Crystal, Functional, Energy per unit area to separate the interface into unrelaxed slabs [J m-2]
monolayer GaTe on PtTe2, ML-r²SCAN+rVV10, 0.2
monolayer PtTe2 on Ni(111), ML-r²SCAN+rVV10, 1.7
Mg (10-10) contact to arsenene monolayer, ML-r²SCAN+rVV10, 0.5
monolayer WS2 on Ru(10-10), ML-r²SCAN+rVV10, 1.6
monolayer arsenene on Tl(10-10), ML-r²SCAN+rVV10, 0.4
monolayer PtS2 on Hf(0001), ML-r²SCAN+rVV10, 4.9
Cu (100) contact to ZrS3 monolayer, ML-r²SCAN+rVV10, 2.1
Ti (0001) contact to HfS2 monolayer, ML-r²SCAN+rVV10, 3.2
Td-WTe2 contact to WSSe monolayer (Se side down), ML-r²SCAN+rVV10, 0.3
Os (10-10) contact to GeSe monolayer, ML-r²SCAN+rVV10, 3.7
monolayer InSe on Pt3Sn(111), ML-r²SCAN+rVV10, 0.6
monolayer Sb2Te3 on Co(10-10), ML-r²SCAN+rVV10, 2.3
monolayer PtS2 on Al(110), ML-r²SCAN+rVV10, 1.0
monolayer WSSe (S side down) on Mo(110), ML-r²SCAN+rVV10, 1.6
Rh (110) contact to α-In2Se3 monolayer (tetrahedral In down), ML-r²SCAN+rVV10, 2.8
monolayer MoSSe (Se side down) on AuAl2(111), ML-r²SCAN+rVV10, 0.6